According to ML-r²SCAN+rVV10, Pb(111) on MoO2(−101) (tugarinovite structure) (remark: this method failed a lab check) has a contact angle θ of 84 °.
According to ML-r²SCAN+rVV10, Cr(110) on Mo-ended Mo2B(001) (CuAl2 structure) (remark: this method failed a lab check) has a contact angle θ of 55 °.
According to ML-r²SCAN+rVV10, Tl(0001) on RuO2(100) (rutile structure) (remark: this method failed a lab check) has a contact angle θ of 3 °.
At the ML-r²SCAN+rVV10 level, Sb(0001) on ReO3(110) (rhenium trioxide structure) (remark: this method failed a lab check) shows a contact angle θ of 67 °.